NbSb [P4/n, tetragonal]
functional: ML-PBEsol with spin–orbit coupling
phonon-limited resistivity at 300 K: 55 μΩ cm

Ba3Cr28Ga10Si2B28 [P-4m2, tetragonal]
functional: ML-r²SCAN
phonon-limited resistivity at 300 K: 70 μΩ cm

HoRh4Ge12 [Im-3, cubic]
functional: ML-r²SCAN
phonon-limited resistivity at 300 K: 144 μΩ cm

Dy3Y3MgZrSc [Pm, monoclinic]
functional: ML-r²SCAN
phonon-limited resistivity at 300 K: 149 μΩ cm

NaNi2InTe2 [P63/mmc, hexagonal]
functional: ML-r²SCAN
phonon-limited resistivity at 300 K: 40.6 μΩ cm

Pd3Se2 [Cmcm]
functional: ML-r²SCAN
phonon-limited resistivity at 300 K: 57 μΩ cm

Sc2NiIr3 [R-3m, rhombohedral]
functional: ML-PBEsol with spin–orbit coupling
phonon-limited resistivity at 300 K: 54 μΩ cm

Hf6Si6Se5 [Cmm2, orthorhombic]
functional: ML-r²SCAN
phonon-limited resistivity at 300 K: 18.7 μΩ cm

Ba3Sn2As2 [P21/m, monoclinic]
functional: ML-r²SCAN
phonon-limited resistivity at 300 K: 103 μΩ cm

YPdP [P63/mmc, hexagonal]
functional: ML-r²SCAN
phonon-limited resistivity at 300 K: 40.3 μΩ cm

Ir2GeAl [P4/mmm, tetragonal]
functional: ML-PBEsol with spin–orbit coupling
phonon-limited resistivity at 300 K: 15.4 μΩ cm

Sc5AgSb2S5 [I4/mmm, tetragonal]
functional: ML-GGA-PBEsol
phonon-limited resistivity at 300 K: 36.8 μΩ cm

TbPtMg [Cm, monoclinic]
functional: ML-r²SCAN
phonon-limited resistivity at 300 K: 39.9 μΩ cm

V2InC [R3m]
functional: ML-r²SCAN
phonon-limited resistivity at 300 K: 25.6 μΩ cm

BaRh2P2 [I4/mmm, tetragonal]
functional: ML-r²SCAN
phonon-limited resistivity at 300 K: 35.0 μΩ cm

Cr4Rh4Ir5 [I4/m, tetragonal]
functional: ML-r²SCAN
phonon-limited resistivity at 300 K: 31.5 μΩ cm

V15Cu3As7O38 [R3m, rhombohedral]
functional: ML-GGA-PBEsol
phonon-limited resistivity at 300 K: 181 μΩ cm

Nb7Ru6B8 [P6/m, hexagonal]
functional: ML-r²SCAN
phonon-limited resistivity at 300 K: 82 μΩ cm

Zr2Ru2Ge [R-3m, rhombohedral]
functional: ML-r²SCAN
phonon-limited resistivity at 300 K: 56 μΩ cm

P2Pd4Cu3 [Cmce]
functional: ML-r²SCAN
phonon-limited resistivity at 300 K: 31.4 μΩ cm

Ti2S [P63/mmc, hexagonal]
functional: ML-PBEsol with spin–orbit coupling
phonon-limited resistivity at 300 K: 51 μΩ cm

Mg3Ni4Pd2Pt4Au8 [P63/mmc, hexagonal]
functional: ML-r²SCAN
phonon-limited resistivity at 300 K: 14.3 μΩ cm

Co2PtTe4 [Fd-3m]
functional: ML-r²SCAN
phonon-limited resistivity at 300 K: 47 μΩ cm

ScHf2Te4 [C2/m, monoclinic]
functional: ML-GGA-PBEsol
phonon-limited resistivity at 300 K: 97 μΩ cm

Ta2Au5Cd5 [C2/m, monoclinic]
functional: ML-r²SCAN
phonon-limited resistivity at 300 K: 31.5 μΩ cm

LaYSnTe [P4/mmm, tetragonal]
functional: ML-GGA-PBEsol
phonon-limited resistivity at 300 K: 30.8 μΩ cm

Zr7NiSi16 [Fm-3m, cubic]
functional: ML-r²SCAN
phonon-limited resistivity at 300 K: 28.4 μΩ cm

Ti2MoCo [P4/mmm, tetragonal]
functional: ML-r²SCAN
phonon-limited resistivity at 300 K: 16.9 μΩ cm

CaIr2Sn2 [I4/mmm, tetragonal]
functional: ML-r²SCAN
phonon-limited resistivity at 300 K: 22.6 μΩ cm

Mg14Fe7Co17Si2 [Fmmm]
functional: ML-GGA-PBEsol
phonon-limited resistivity at 300 K: 25.2 μΩ cm

Ag5InSn [P21/m]
functional: ML-r²SCAN
phonon-limited resistivity at 300 K: 10.8 μΩ cm

Ag2Pt4Au21 [P-31m, trigonal]
functional: ML-PBEsol with spin–orbit coupling
phonon-limited resistivity at 300 K: 5.9 μΩ cm